Every entry in this file is a machine-learned estimate of what the listed functional would return, not a calculated or measured result. Some random noise has been added.

Surrogate HSE06 puts the neutral-pair binding energy for the Au_Al substitutional defect immediately neighbouring a single B interstitial in AlAs (F-43m) at 3.7 eV.
This section concerns a complex of interstitial Fe and interstitial Mn at nearest-neighbour separation in TiO2 (I41/amd), whose defect-pair binding energy (all species neutral, positive for attraction) in surrogate HSE06 is 0.4 eV.
The short answer is that the surrogate r2SCAN work of separation (relaxed, with the impurity staying on whichever surface gives the lower energy) for Ni(001) on tetragonal zirconia-type ZrO2(101) with an amount of O equivalent to 0.53 ML between them (remark: not checked against measurements) is 0.7 J/m2.
Next is interstitial vanadium immediately neighbouring substitutional As on the Si site in HfSiO4, where surrogate HSE06 puts the pair dissociation energy (energy needed to split the neutral pair into isolated neutral defects) at 1.1 eV.
As for the Cu interstitial and substitutional Nb on the Ge site on neighbouring sites in SiGe (remark: all defects neutral), the pairwise binding energy with surrogate HSE06 comes out at 0.96 eV.
The value we adopt for the surrogate HSE06 defect-pair binding energy of an extra Li atom between lattice sites captured by a single Zn vacancy in zinc-blende ZnSe (remark: all defects neutral) is about 3.9 eV.
For Al occupying one Ge site next to the Mn interstitial in SiGe, the complex binding energy (sum of the two neutral formation energies minus that of the neutral pair) expected from surrogate HSE06 is 1.2 eV.
As for B at an interstitial site and the As-on-O substitution on neighbouring sites in ZnO (P63mc), the neutral-state binding energy with surrogate HSE06 comes out at 1.7 eV.
Applied to the Hf5Si3 (Mn5Si3 type)/Ge(111) heterointerface hosting interstitial Ni (remark: an idealized interface), surrogate r2SCAN gives the bulk-to-interface segregation energy as -1.6 eV.
